Approximate values: calculated results with some random noise added.

The approximate r²SCAN with HSE06 band edges value of the hole barrier for MgRh on GaAs(001) (remark: this method failed its lab check) is about 0.36 eV.
In approximate r²SCAN with HSE06 band edges, the hole barrier associated with the PdSi/Cd2SeTe (110) metal-semiconductor junction (remark: this method failed a lab check: a barrier's change between two contacts on one III–V crystal; this method failed a lab check: a barrier's change between two nitrides or other such compounds on Si or Ge) is about 0.93 eV.
Modelling the YPt3/ZnO (10-10) metal-semiconductor junction (remark: this method failed its lab check) with approximate r²SCAN with HSE06 band edges, one finds that the hole barrier is 3.0 eV.
We report the approximate r²SCAN+rVV10 with HSE06 band edges hole barrier for I4/mmm TiAl3(001) on Fm-3m NiO(100) (remark: this method failed a lab check: a barrier's change between two metals on one substrate) as about 2.6 eV.
The table lists the approximate r²SCAN with HSE06 band edges hole barrier for the Fe/CdTe (110) metal-semiconductor junction (remark: this method failed a lab check: a barrier's change between two contacts on one III–V crystal; this method failed a lab check: a barrier's change between two nitrides or other such compounds on Si or Ge) as about 1.3 eV.
In the approximate r²SCAN+rVV10 with HSE06 band edges description of a film of hexagonal Ti2AlC (0001) on monoclinic AlGa3N4 (010) [wurtzite (11-20)] (remark: this method failed a lab check: a barrier's change between two metals on one substrate), the hole barrier is about 2.81 eV.
